Output of a DFT surrogate for materials that may not exist (not simulated directly).

[ML-DFT-r2SCAN] VCo3In2 (P4/mmm): compression modulus = 136 GPa
[ML-r2SCAN+rVV10] Ag2GeS2Se (Imm2): compression modulus = 58 GPa
[ML-DFT-r2SCAN] BiScS2 (P2_1/m): compression modulus = 57 GPa
[ML-DFT-r2SCAN] MgNiAs (Cccm): compression modulus = 102 GPa
[ML-r2SCAN+rVV10] Bi2Sb2S3O3 (R3m): compression modulus = 45.9 GPa
[ML-r2SCAN+rVV10] Cs5ScTe4 (I222): compression modulus = 12.3 GPa
[ML-DFT-PBEsol] Ta2Bi2Pd9Rh62Au (P1): compression modulus = 261 GPa
[ML-DFT-r2SCAN] LaAgCdAs2 (P3m1): compression modulus = 69 GPa